# Approximate values from a learned model for real and hypothetical materials (not calculations)

ML-BEEF-vdW, on RPBE's structures predicts that the (100) surface of Cu2SnGeTe4 in I-4 has an adsorption energy of H by BEEF-vdW of 0.24 eV. ML-RPBE gives the Th2Tc3Ga(0001) surface in No. 166 an adsorption energy of O by RPBE of -1.19 eV. ML-RPBE gives the Ca2Ag2Ga(101) surface in No. 71 an adsorption energy of N by RPBE of -0.18 eV. ML-RPBE gives the Ca9Ga2Fe4O21(001) surface in No. 139 an adsorption energy of C by RPBE of 3.09 eV.